Task: estimate the ML-r2SCAN result for cubic NbCo2Si (#225).
Answer: spin polarisation of current 91 %

Task: estimate the ML-r2SCAN result for rhombohedral CrAg6F12 (#148).
Answer: spin polarisation of current 100 %

Q: What does ML-r2SCAN give for monoclinic Rh2Ni4Pt3 (#12)?
A: The spin polarisation of current is 26 %.

Q: What does ML-r2SCAN give for rhombohedral Mo9TaY2 (#166)?
A: The spin polarisation of current is -4 %.